ML-r2SCAN with HSE06 band edges gives La incorporated on the Ba sublattice in 1:2 ordered perovskite barium magnesium niobate (remark: further charges may be stable) a (+1/0) charge transition level above the VBM of 4.0 eV.

ML-DFT-r2SCAN gives triclinic Ga₈GeSi₇O₂₈ [No. 1] an elastic shear modulus of 70 GPa.

ML-r2SCAN+rVV10 predicts that hexagonal Hf₂Zr₄SiCl₁₂ [No. 182] has an elastic shear modulus of 22 GPa.

ML-DFT-PBEsol predicts that tetragonal Sm₆Cd₃Tc₃SnGe₈ [No. 123] has an intrinsic resistivity at 300 K of 65 uOhm cm.

ML-r2SCAN+rVV10 gives one selenium and one zirconium atom with their lattice sites swapped in orthorhombic ZrSe₅ [No. 63] (charge: 0) a site-exchange energy for two neighboring atoms of 2.7 eV.

ML-HSE06 + SOC gives the GaSb/GaSb₀.₄₃₇₅As₀.₅₆₂₅ interface, (001) orientation, at the in-plane lattice constant of InP (remark: this method failed a lab check) a VBO (GaSb relative to GaAs₀.₅₆₂₅Sb₀.₄₃₇₅) of 0.5 eV.

ML-r2SCAN with HSE06's shift predicts that 69.8TeO₂–16.3Al₂O₃–14HfO₂ glass (mol%) (remark: a learned potential made the glass; this method failed a lab check) has a predicted Tauc gap energy ET of 3.8 eV.

ML-DFT-HSE06 predicts that monoclinic Au₂Al₂IO₃ [No. 5] has a predicted bandgap energy of 0.0 eV.